Please note that all values here are machine-learned estimates of the indicated method's results, not actual calculations or measurements. Some random noise has been added.

In the estimated HSE06 description of the vacancy-centred Bi3V cluster in silicon after capturing an interstitial F atom, the attachment energy (one extra neutral interstitial joining a neutral cluster, positive if bound) is about 2.30 eV.
The entry for substitutional Zr on the Si site and Pd occupying one Si site on neighbouring sites in SiGe records the estimated HSE06 neutral-pair binding energy (positive when the pair is more stable than its separate neutral parts) as 1.4 eV.
The estimated HSE06 functional places the pair binding energy for silicon containing the Ni_i defect and substitutional Ni on the Si site as nearest neighbours (remark: all defects neutral) at about 1.7 eV.
Here the pairing energy (isolated neutral defects minus neutral pair, positive if bound) for the nearest-neighbour pair of a single Ag atom replacing Si and Pt on the Si sublattice in SiGe (F-43m) is given by estimated HSE06 as about 0.5 eV.
Note on a dopant-vacancy complex of composition SeBeV in germanium: total neutral-cluster binding energy with estimated HSE06 is 3.8 eV.
When a pair of adjacent defects in SiGe comprising one Na atom in place of a host Si atom and one vanadium atom in an interstitial position is treated with estimated HSE06, the neutral binding energy (referenced to the two isolated neutral defects, positive if pairing is favoured) is 2.6 eV.
Q: What is the estimated HSE06 pairing energy (isolated neutral defects minus neutral pair, positive if bound) for substitutional vanadium on the Si site paired with a single Co atom replacing Si at nearest-neighbour distance in SiGe, ordered as zinc blende (the real alloy is random)? A: about 1.29 eV.
The estimated HSE06 prediction for the binding energy (neutral pair relative to its separate neutral parts, positive if bound) of substitutional Al on the Ge site directly beside interstitial O in germanium is 1.1 eV.
The estimated HSE06 result for the interstitial trapping energy (energy before capture minus energy after, neutral charge states throughout) of a vacancy with two Sb on neighbouring lattice sites in silicon with the Sc interstitial attached is 2.6 eV.
